{"formula": "Ba2PuRuO6", "sg": "#225", "xc": "ML-r2SCAN+rVV10", "formation enthalpy [eV per atom]": -2.8}
{"formula": "Zr9Mo5C14", "sg": "#190", "xc": "ML-r2SCAN meta-GGA", "formation enthalpy [eV per atom]": -0.7}
{"formula": "Na4MoO5", "sg": "#79", "xc": "ML-r2SCAN meta-GGA", "formation enthalpy [eV per atom]": -2.0}
{"formula": "Al4BiSb3", "sg": "#121", "xc": "ML-r2SCAN meta-GGA", "formation enthalpy [eV per atom]": -0.2}
{"formula": "Sc(N3)3", "sg": "#221", "xc": "ML-r2SCAN meta-GGA", "formation enthalpy [eV per atom]": 0.0}
{"formula": "AgAl5S8", "sg": "P-1", "xc": "ML-r2SCAN+rVV10", "formation enthalpy [eV per atom]": -1.1}
{"formula": "Ba2MnAlN3", "sg": "Cmce", "xc": "ML-r2SCAN meta-GGA", "formation enthalpy [eV per atom]": -0.9}
{"formula": "Ag2CuReO4Te", "sg": "P212121", "xc": "ML-r2SCAN+rVV10", "formation enthalpy [eV per atom]": -0.9}
{"formula": "Sc20In3Sn2Bi3Sb2C10", "sg": "Immm", "xc": "ML-r2SCAN meta-GGA", "formation enthalpy [eV per atom]": -0.8}
{"formula": "NaLa3Zn", "sg": "#221", "xc": "ML-r2SCAN meta-GGA", "formation enthalpy [eV per atom]": 0.0}
{"formula": "NaClO4", "sg": "#62", "xc": "ML-r2SCAN meta-GGA", "formation enthalpy [eV per atom]": -0.7}
{"formula": "ScAl2CON", "sg": "#2", "xc": "ML-r2SCAN+rVV10", "formation enthalpy [eV per atom]": -1.8}
{"formula": "Cu3HgI3", "sg": "#12", "xc": "ML-r2SCAN+rVV10", "formation enthalpy [eV per atom]": -0.1}
{"formula": "LaPt3Ga4", "sg": "#123", "xc": "ML-r2SCAN+rVV10", "formation enthalpy [eV per atom]": -0.9}
{"formula": "Rb2Th2FeF11", "sg": "C2/m", "xc": "ML-r2SCAN meta-GGA", "formation enthalpy [eV per atom]": -3.7}
{"formula": "La2AgAl", "sg": "#25", "xc": "ML-r2SCAN meta-GGA", "formation enthalpy [eV per atom]": -0.3}